A fitted model's guesses for possibly hypothetical materials (not simulated directly):

The (0 0 1) facet of AuHgIn3Re2 (I4mm) was studied in an ML model of the study of adsorption in HSE06+D4 (starting from r2SCAN's structures), where its energy of adsorption of hydrogen from D4-corrected HSE06 equals 0.0 eV.
Within ML-DFT-r2SCAN, a neutral aluminum-site vacancy in AlTaZn (Amm2) (Al-rich chemical potentials) is found to have a formation energy of 2.3 eV.
Within an ML model of a learned potential, amorphous GaScOxNy (Ga:Sc = 51:49, O:N = 87:13) is found to have a specific mass of 4.2 g cm⁻³.
PtAs2(100) (Pa-3) on a Ge(100) (Fd-3m) substrate was studied in ML-r2SCAN+rVV10 (remark: this method failed a lab check), where its work of separation equals 1.7 J/m^2.
B2CaTe14 (Cmmm) was studied in ML-r2SCAN, quasi-harmonic to first order, where its mean linear thermal expansion coefficient at 300 K from r2SCAN equals 20 10⁻⁶/K.
Within ML-r2SCAN+U and HSE06, MgNiSiS4 (Pnma) is found to have a clamped-ion dielectric permittivity ε(∞) of 5.6.
Within ML-DD-RSH-CAM, a substitutional antimony impurity at the tellurium site in ordered Rb0.5K0.5Te (P-62m) (remark: further charges may be stable) is found to have an ε(0/+) − E_v of 0.9 eV.
Within ML-r2SCAN+rVV10, a stack of two Li2Pt(OH)6 monolayers (remark: this method failed a lab check) is found to have a work of separation of 0.72 J/m^2.
Within ML-r2SCAN+rVV10 with HSE06 band edges, Bi2O2Te(103) (I4/mmm) with an InP(110) (F-43m) overlayer is found to have a valence band lineup (InP measured from Bi2O2Te) of -0.4 eV.
Within ML-DFT-r2SCAN, largely disordered Tc3Zr on amorphous HfO2 with 7 O/nm² between them (remark: a learned potential made the glass) is found to have an unrelaxed W_sep of 3.8 J/m^2.
Within ML-r2SCAN with HSE06 band edges, NbPd3 on 6H-SiC(000-1) (remark: this method failed a lab check) is found to have an electron injection barrier of 1.0 eV.
The (1 0 0) facet of C6LuTa5 (C2/m) was studied in an ML model of the study of adsorption in HSE06+D4 (starting from r2SCAN's structures), where its energy of adsorption of hydrogen from D4-corrected HSE06 equals -0.2 eV.
Within ML-DFT-HSE06, ZrSnS (Im-3m) is found to have an estimated energy gap of 0.0 eV.
the interface between ScO0.91N0.39 and Si was studied in ML-r2SCAN with hybrid band edges (remark: a learned potential made the glass; this method failed a lab check), where its CBO (Sc1O0.91N0.39 relative to Si) equals 1.1 eV.
Within ML-DFT-HSE06, Ba3RaIn2Pt3F26 (R-3m) is found to have an estimated energy gap of 4.9 eV.
Within ML-DFT-r2SCAN, Pd3Bi on amorphous HfO2 (remark: a learned potential made the glass) is found to have an unrelaxed W_sep of 0.5 J/m^2.